According to ML-r²SCAN, BaLa2Y3Sn9 [P42/mmc] has a maximum plasma energy ħω_p of 3.41 eV.